Q: What does ML-r²SCAN give for CoHfIr(110) surface in #74?
A: The adsorption energy E$_{ads}$ of C at the r2SCAN level is 1.17 eV.

Q: What does an ML model of the study of adsorption in HSE06+D4 (starting from r2SCAN+rVV10's structures) give for BLaNi(110) surface in #64?
A: The adsorption energy ΔE_S calculated with HSE06+D4 is -3.30 eV.

Task: estimate the ML-r2SCAN+rVV10 result for Hg$_3$MgO$_4$ in #12.
Answer: electron effective mass m* 0.50 m₀

Q: What does ML-r²SCAN give for NbP on top of a-HfSiO$_4$ (remark: a learned potential made the glass)?
A: The ideal work of separation with unrelaxed surfaces is 0.97 J/m2.

Task: estimate the ML-r²SCAN result for Co$_2$NbSn in #139.
Answer: predicted energy band gap 0.00 eV

Task: estimate the ML-r²SCAN result for Li$_2$PtZn(331) surface in #225.
Answer: workfunction 3.36 eV

Task: estimate the ML-r²SCAN result for the As–B exchange defect in AsBO$_5$Ra in #152 (charge: 0).
Answer: swap energy ΔE$_{swap}$ for two nearby atoms 2.86 eV

Q: What does ML-HSE give for H$_{13}$C$_{16}$Br$_3$O$_5$(012) surface in #14 (from the bulk band edges)?
A: The IP is 6.23 eV.

Q: What does ML-HSE give for BaO$_5$SiZr(100) surface in #15 (from the bulk band edges)?
A: The IP is 7.00 eV.

Q: What does ML-r²SCAN give for the Si–Mg exchange defect in MgSiO$_3$ (magnesium metasilicate) in #14 (charge: 0)?
A: The swap energy ΔE$_{swap}$ for two nearby atoms is 3.66 eV.

Task: estimate the ML-r²SCAN result for BaB$_{12}$H$_{12}$ (barium dodecahydro-closo-dodecaborate) in #15 (at 300 K).
Answer: lattice thermal conductivity without isotope scattering 1.25 W m-1 K-1

Task: estimate the ML-r2SCAN+rVV10 result for AsMg in #61.
Answer: bulk modulus K 55 GPa

Task: estimate the ML-r2SCAN+rVV10 result for TlAgTe (001) on a LuS (100) substrate (remark: this method failed a lab check).
Answer: ideal work of separation (W$_{sep}$) 1.12 J/m2

Q: What does ML-r2SCAN+rVV10 give for a-Al$_{0.52}$Ge$_{0.25}$Si$_{0.16}$B$_{0.07}$O$_{1.348}$N$_{0.238}$ (remark: a learned potential made the glass)?
A: The density is 3.38 g cm⁻³.

Q: What does ML-r²SCAN give for B$_4$CuO$_{10}$Sc$_2$ in #11?
A: The electron effective mass m* is 15.0 m₀.

Q: What does ML-HSE06 with spin–orbit coupling give for the CdMgTe (50% Cd)/CdSe interface, pseudomorphic on CdTe(001) (remark: this method failed a lab check)?
A: The valence band offset E$_v$(Cd$_{0.5}$Mg$_{0.5}$Te) − E$_v$(CdSe) is 0.14 eV.

Q: What does ML-r2SCAN+rVV10 give for a-(SnO$_2$)$_{0.718}$(In$_2$O$_3$)$_{0.218}$(Ga$_2$O$_3$)$_{0.064}$ (remark: a learned potential made the glass)?
A: The density is 6.60 g cm⁻³.

Q: What does ML-DD-RSH-CAM give for tellurium-site antimony (SbTe) in TeO$_2$ (tellurium dioxide) in #15 (remark: further charges may be stable)?
A: The acceptor ionization energy (0/−1) is 1.55 eV.

Task: estimate the ML-r²SCAN result for LaNaSe$_2$TeZn(11$\bar{2}$0) surface in #160.
Answer: specific surface energy 0.47 J/m2

Q: What does ML-r²SCAN give for LaIr2 on O-terminated diamond(110)?
A: The interfacial energy σ is -0.02 J/m2.

Q: What does ML-r2SCAN with hybrid band edges give for the a-Nb$_{0.6}$Ta$_{0.4}$O$_{2.5}$/4H-SiC interface (remark: a learned potential made the glass; this method failed a lab check)?
A: The conduction band offset (Nb$_{0.6}$Ta$_{0.4}$O$_{2.5}$ minus 4H-SiC) is -0.06 eV.

Task: estimate the ML-r2SCAN+rVV10 with HSE06 band edges result for monolayer MoSe$_2$/ZrN (100) (remark: this method failed a lab check).
Answer: Schottky barrier height for electrons 0.33 eV

Task: estimate the ML-HSE result for a-(Al$_2$O$_3$)$_{0.429}$(SiO$_2$)$_{0.514}$(TiO$_2$)$_{0.057}$ (remark: a learned potential made the glass).
Answer: predicted energy gap including band tails 4.71 eV

Q: What does ML-r2SCAN+rVV10 with HSE06 band edges give for Pm-3m TmIn3(100) on P63/mmc Na3P(0001) (remark: this method failed a lab check; 4f levels left out)?
A: The Schottky barrier height for electrons is -0.19 eV.

Q: What does ML-r2SCAN+rVV10 give for Al$_9$La$_2$O$_8$Sc$_{27}$ in #216?
A: The Drude plasma frequency is 1.28 eV.

Task: estimate the ML-r2SCAN+rVV10 result for La8Ge2As3S3 in R3.
Answer: Drude plasma frequency 2.33 eV

Q: What does ML-r²SCAN give for Ni and Pt on each other's sites in NiPtF6 in P-1 (charge: 0)?
A: The swap energy ΔE$_{swap}$ for two nearby atoms is 2.42 eV.

Q: What does ML-r2SCAN+rVV10 give for Cd$_2$Ga$_4$S$_{11}$Se$_5$ in #2?
A: The electron effective mass m* is 1.42 m₀.

Task: estimate the ML-r2SCAN+D4 result for GeSeTe in #14.
Answer: lattice contribution to the thermal conductivity at 300 K (directional average, single isotope per element, r2SCAN + BTE) 1.10 W m-1 K-1

Task: estimate the ML-r2SCAN with HSE06 band edges result for interstitial H in Ag3Sn2Si3P6 in I-43m (in the growth that favours it most) (remark: further charges may be stable).
Answer: midgap formation energy 1.63 eV

Task: estimate the ML-HSE06 with spin–orbit coupling result for the InP/GaAsP (31.25% P) interface, pseudomorphic on GaAs(001) (remark: this method failed a lab check).
Answer: conduction band offset E$_c$(GaAs$_{0.6875}$P$_{0.3125}$) − E$_c$(InP) 0.31 eV

Task: estimate the ML-HSE06 with spin–orbit coupling result for the InAlAs (81.25% In)/AlAsSb (56.25% Sb) interface, pseudomorphic on GaP$_{0.5625}$Sb$_{0.4375}$(001) (remark: this method failed a lab check).
Answer: conduction band offset E$_c$(AlAs$_{0.4375}$Sb$_{0.5625}$) − E$_c$(In$_{0.8125}$Al$_{0.1875}$As) 0.56 eV